Estimated by a model fitted to DFT

| Crystal | Space group | System | Method | Remark | Result |
|---|---|---|---|---|---|
| zinc-blende GaAs | - | Ta substituting for Ga adjacent to the Ta-on-Ga substitution | ML-estimated HSE06 | - | defect-pair binding energy for Ta_Ga(+1) + Ta_Ga(+2) → Ta_Ga–Ta_Ga(+3) -0.46 eV |
| α-quartz SiO2 | - | Cu at an interstitial site immediately neighbouring a single Si vacancy | ML-estimated HSE06 | shallow levels aren't counted | energy of the +1/0 transition above the valence band top 2.57 eV |
| cubic BN | - | Al on the B site paired with substitutional Li on the B sublattice | ML-predicted HSE06 | - | binding energy of the -2 complex -0.24 eV |
| HfO2 | Pca21 | complex of La occupying one Hf site and Mo substituting for Hf at nearest-neighbour separation | ML-estimated HSE06 | shallow levels aren't counted | transition level below conduction band (+1/0) 3.16 eV |
| SiGe, ordered as zinc blende (the real alloy is random) | - | O_Ge-F_i complex | estimated HSE06 | - | charge-neutral pair binding energy 2.35 eV |
| zinc-blende AlAs | F-43m | nearest-neighbor pair of N at an As site and K at an Al site | estimated HSE06 | shallow levels aren't counted | transition level above valence band (-1/-2) 1.11 eV |
| Ge | - | +1 state of Na on Ge moving with a neighbouring V_Ge, diamond-cubic | ML-estimated r2SCAN | - | long-range migration barrier 1.53 eV |
| monoclinic ZrO2 | P21/c | complex of one Sc atom in place of a host Zr atom and a single Ba atom replacing Zr at nearest-neighbour separation | ML-predicted HSE06 | shallow levels aren't counted | location of ε(0/-1) above the valence band edge 0.91 eV |
| zinc-blende SiC | - | vacancy on the Si sublattice and an interstitial Cu atom on neighbouring sites | estimated HSE06 | shallow levels aren't counted | +1/0 ionization level above the VBM 0.28 eV |
| bixbyite In2O3 | Ia-3 | nearest-neighbor pair of a Li_i interstitial and substitutional Na on the In sublattice | ML-estimated HSE06 | - | binding energy (Fermi level at mid-gap) 1.25 eV |
| diamond cubic Si | - | Ag_Si substitutional defect paired with the Au_Si substitutional defect at nearest-neighbour distance | ML-estimated HSE06 | - | binding energy with the Fermi level at the conduction band's bottom 1.43 eV |
| Hf0.5Zr0.5O2 in hafnia's polar orthorhombic form, with Hf and Zr in alternate (001) planes | - | Ag at a site normally held by Zr as a nearest neighbour of the Fe-on-Zr substitution | ML-HSE06 | - | pair binding energy for a Fermi level at the host's own trapped hole's level 0.2 eV |
| α-Al2O3 | - | nearest-neighbor pair of a V_O vacancy and tin at an aluminum site | ML-estimated HSE06 | shallow levels aren't counted | thermodynamic charge transition level (+3/+1) from the valence band 2.32 eV |
| β-Si3N4 | P63/m | Zn replacing a Si atom beside Na at a Si site | estimated HSE06 | shallow levels aren't counted | transition level below conduction band (-1/-2) 4.17 eV |
| CoSi2 | - | Co-site Br with an adjacent Co vacancy, fluorite-type | ML-estimated r2SCAN | - | migration barrier 2.97 eV |
| bulk 2H-WSe2 | - | extra Ni atom between lattice sites and an extra C atom between lattice sites side by side | estimated HSE06 | shallow levels aren't counted | thermodynamic +2/+1 level above the valence band 0.54 eV |